Approximate values: calculated results with some random noise added.

For reference, the approximate r2SCAN 3D migration barrier for diffusion of interstitial helium in Mo (#229, bcc) is 0.0 eV.
Our approximate HSE06 estimate of the migration energy along [0 0 1] for diffusion of interstitial iron in ZrSiO4 (#141, zircon-type, charge state 0, unpaired electrons: 2) is about 0.16 eV.
For a system consisting of diffusion of interstitial hafnium in BN (#216, zinc-blende, charge state +4), the approximate HSE06 3D migration barrier is about 4.46 eV.
The approximate HSE06 migration energy along [0 1 0] for diffusion of interstitial aluminum in YF3 (#62, orthorhombic, charge state +3) is about 2.07 eV.
For diffusion of interstitial argon in ZnTe (#216, zinc-blende, charge state 0), the 3D migration barrier at the approximate r2SCAN level of theory is 0.8 eV.
With exchange and correlation described by approximate HSE06, the (0 0 1) in-plane migration barrier for S migration by the vacancy mechanism in SnO (P4/nmm, tetragonal, on O's site, paired with a vacancy of O, charge +2) is 1.37 eV.
Result for diffusion of interstitial chlorine in Ge (#227, diamond-cubic, charge state +1), approximate HSE06 level, 3D migration barrier: 2.1 eV.
The approximate r2SCAN 3D migration barrier for diffusion of interstitial sulfur in CaF2 (#225, fluorite-type, charge state +2) is 0.8 eV.
What does approximate r2SCAN give for the 3D migration barrier of diffusion of interstitial nitrogen in BAs (#216, zinc-blende, charge state -1)? 0.92 eV.
The approximate r2SCAN value of the migration energy along [0 0 1] for diffusion of interstitial gold in GeO2 (#136, rutile, charge state +3) is about 0.62 eV.
